Surrogate-model predictions

ML-HSE06 hybrid DFT predicts that $\mathrm{Al_{Hf}}$-$\mathrm{Ni_{i}}$ in hafnon (HfO$_{4}$Si) (remark: shallow levels aren't counted) has a (0/−) acceptor level above the valence band of 4.28 eV.